A fitted model's guesses for real and hypothetical materials (not simulated directly):

Q: What does ML-r²SCAN give for Na3FeSc2Ir2O9 (C2/c)?
A: The hole effective mass is 4.5 m_0.

Task: estimate the ML-r2SCAN+rVV10 with HSE06 band edges result for a film of cubic Co2MnSi (111) on hexagonal potassium arsenide (0001) (remark: this method failed a lab check).
Answer: n-type Schottky barrier -0.39 eV

Task: estimate the ML-r²SCAN result for W as a dilute alloying solute in Pd (Fm-3m, no. 225).
Answer: dissolution energy from the elemental solute -0.84 eV

Q: What does ML-r²SCAN give for Mg2Cu3Zn (R-3m, no. 166)?
A: The plasma frequency is 6.85 eV.

Q: What does ML-r2SCAN+rVV10 with HSE06 band edges give for the rhombohedral NaHoS2 (10-14)/cubic gallium antimonide (110) heterojunction (remark: 4f levels left out)?
A: The hole barrier from NaHoS2 into GaSb is -1.99 eV.

Task: estimate the ML-HSE result for K3TlPa2Te6 (001) (C2/m, no. 12) (from the bulk band edges).
Answer: ionisation energy 3.13 eV

Task: estimate the ML-r2SCAN+rVV10 result for amorphous Al67Mo33 oxide (remark: a learned potential made the glass).
Answer: energy of formation -2.83 eV atom⁻¹

Task: estimate the ML-r²SCAN result for La16Ga4SnBi3 (P-42m, no. 111).
Answer: incompressibility 42.7 GPa

Task: estimate the ML-r²SCAN result for amorphous Ba52Pd48 oxide (remark: a learned potential made the glass).
Answer: εs 13.4

Task: estimate the ML-r²SCAN result for HfNiPtCu (116) (I-4m2, no. 119).
Answer: surface energy σ 2.17 J m-2

Task: estimate the ML-r²SCAN result for RbZn2Sb2 (I4/mmm, no. 139).
Answer: formation enthalpy -0.30 eV atom⁻¹

Q: What does ML-r2SCAN+rVV10 give for the neutral V_Te defect in Ag2GeTe3 (Cmc21, no. 36) (Te-rich)?
A: The defect formation energy is 1.08 eV.